Predictions of a model fitted to DFT for materials that may not exist (not simulated directly):

With ML-DD-RSH-CAM, we obtain for the point defect V_S in NdAgS2 (space group #14) (remark: further charges may be stable; 4f levels left out) a transition level above valence band (0/-1) of 2.3 eV.
With ML-r2SCAN+rVV10, we obtain for the (11-20) surface of HgZn4S5 (space group R3m) an ionization potential of 6.1 eV.
With ML-r2SCAN, we obtain for Mg5Ga2 on ZnO(10-10) an interface energy of -3.0 J/m².
With ML-r2SCANh, we obtain for Mg8TiGa4Si3O22 (space group C2) an estimated band gap of 4.9 eV.